Values estimated by a neural network for known or invented materials:

ML-r2SCAN+rVV10 with HSE06 band edges predicts that TlF (100) on a CaHI (001) substrate, fit 2 has an E<sub>v</sub>(film) - E<sub>v</sub>(substrate) of 0.5 eV.
ML-r2SCAN+rVV10 with HSE06 band edges gives Fm-3m KF(100) on P63/mmc InSe(0001) an E<sub>v</sub>(film) - E<sub>v</sub>(substrate) of -2.3 eV.
ML-r2SCAN+rVV10 with HSE06 band edges gives Al<sub>5</sub>C<sub>3</sub>N (0001) on a LiF (100) substrate an E<sub>v</sub>(film) - E<sub>v</sub>(substrate) of 5.6 eV.
ML-r2SCAN+rVV10 with HSE06 band edges gives NdCuS<sub>2</sub> (001) on a Si (100) substrate (remark: 4f levels left out) an E<sub>v</sub>(film) - E<sub>v</sub>(substrate) of -0.6 eV.
ML-r2SCAN+rVV10 with HSE06 band edges predicts that Cs<sub>2</sub>GeF<sub>6</sub> (111) on an InS (101) substrate has an E<sub>v</sub>(film) - E<sub>v</sub>(substrate) of -5.3 eV.
ML-r2SCAN+rVV10 with HSE06 band edges gives Sr<sub>2</sub>ZnN<sub>2</sub> (001) on a Si (110) substrate, fit 2 an E<sub>v</sub>(film) - E<sub>v</sub>(substrate) of 0.1 eV.
ML-r2SCAN+rVV10 with HSE06 band edges predicts that AlAs (110) on a hexagonal MoTe<sub>2</sub> (0001) substrate has an E<sub>v</sub>(film) - E<sub>v</sub>(substrate) of -0.6 eV.
ML-r2SCAN+rVV10 with HSE06 band edges gives Cmc21 Rb2Se3(010) on F-43m ScPdSb(100) an E<sub>v</sub>(film) - E<sub>v</sub>(substrate) of -1.7 eV.
ML-r2SCAN+rVV10 with HSE06 band edges predicts that As<sub>2</sub>Se<sub>3</sub> (010) on a Ge (111) substrate has an E<sub>v</sub>(film) - E<sub>v</sub>(substrate) of -1.1 eV.
ML-r2SCAN+rVV10 with HSE06 band edges predicts that HfS<sub>2</sub> (0001) on a BeF<sub>2</sub> (10-10) substrate has an E<sub>v</sub>(film) - E<sub>v</sub>(substrate) of 5.4 eV.
ML-r2SCAN+rVV10 with HSE06 band edges gives FeBO<sub>3</sub> (10-11) on a MgSiN<sub>2</sub> (120) substrate an E<sub>v</sub>(film) - E<sub>v</sub>(substrate) of -1.2 eV.
ML-r2SCAN+rVV10 with HSE06 band edges predicts that Ta<sub>2</sub>O<sub>5</sub> (100) on a Ge (111) substrate, fit 2 has an E<sub>v</sub>(film) - E<sub>v</sub>(substrate) of -4.2 eV.
ML-r2SCAN+rVV10 with HSE06 band edges predicts that NaI (100) on a RbLaO<sub>2</sub> (10-14) substrate has an E<sub>v</sub>(film) - E<sub>v</sub>(substrate) of -0.4 eV.
ML-r2SCAN+rVV10 with HSE06 band edges gives I-42d CuGaS2(101) on I-42d SiO2(001), fit 2 an E<sub>v</sub>(film) - E<sub>v</sub>(substrate) of 3.7 eV.
ML-r2SCAN+rVV10 with HSE06 band edges gives BAs (111)A on a CdTe (110) substrate an E<sub>v</sub>(film) - E<sub>v</sub>(substrate) of 0.6 eV.
ML-r2SCAN+rVV10 with HSE06 band edges gives Cu<sub>2</sub>O (110) on a triclinic HfZrO<sub>4</sub> (001) [baddeleyite (001)] substrate an E<sub>v</sub>(film) - E<sub>v</sub>(substrate) of 2.9 eV.